At the ML-r2SCAN+D3 level, amorphous Ga–Si–Se (17 at.% Ga, 25 at.% Si and 58 at.% Se) (remark: a learned potential made the glass) shows an E_form of -0.41 eV/atom. At the ML-r2SCAN level, amorphous Y40Al38Si22 oxide (remark: a learned potential made the glass) shows an E_form of -3.37 eV/atom.